Estimates, from a fitted model

# ML-estimated rigidity modulus [GPa]; ML-estimated bulk modulus [GPa]; ML-estimated Debye temperature Θ_D [K]; ML-estimated polycrystalline Young's modulus [GPa]; ML-estimated mean atomic volume [Å³]
YCu₂Ge₂, 53 101 366 140 16.73
RuC, 162 314 587 399 9.85
ZnCu₄Ge₂O₉, 43.4 118 414 119 11.51
Hf2SiS2, 73 128 358 184 17.74
chi-Fe₅C₂, 81 182 472 211 9.43
Fe₁.₆₈La₀.₇₄₃Sb₁₂Co₂.₃₂, 57 89 297 138 22.5
Ta₂PtC, 117 293 325 302 13.80
GaN2, 141 227 701 346 9.41
orthorhombic LaP₂IO₉ [Pbcm], 30.6 62 351 78 14.08
K₂Zn₃P₄O₁₄, 20.5 32.3 345 50 14.46
Al1.99Zn0.592Cd0.148Fe0.18Ni0.08O4, 96 213 709 252 9.71
Zr2SnO5, 61 121 431 156 13.52
K₅BiS₄O₁₆, 17.0 30.8 299 41.9 15.51
Fe₄AlN₃, 78 182 492 204 9.76
Mn7B3 [P63mc], 140 221 662 344 9.41
FeCoPt, 73 204 316 193 12.97
TiVW, 66 191 344 175 15.65
LiZn₃, 41.6 60 371 102 14.72
Li₂.₅₂As₀.₁Se₀.₄₈, 16.9 24.8 385 38.9 17.37
ScAl8Pd4, 66 131 424 179 15.68
Ta₀.₁₆Mo₀.₈₄, 123 252 418 324 15.86
InZn₂, 19.6 63 218 54 18.39
CoB₂O₄, 103 197 813 261 8.62
EuCu₄F₈, 18.6 66 264 49.8 13.26